Neural-network predictions for real and hypothetical materials (not calculations).

ML-r2SCAN and r2SCAN+rVV10 run on Cu3WTe4 (space group P-43m) finished: low-frequency dielectric constant = 9.6
ML-DFT-r2SCAN run on BaGaO(BO3) (space group P2_1/c) finished: low-frequency dielectric constant = 8.9
ML-r2SCAN+U and HSE06 run on Ce(NO3)F (space group P-62c) finished: low-frequency dielectric constant = 16.1
ML-r2SCAN+U and HSE06 run on LaInF5 (space group C2/c) finished: low-frequency dielectric constant = 11.1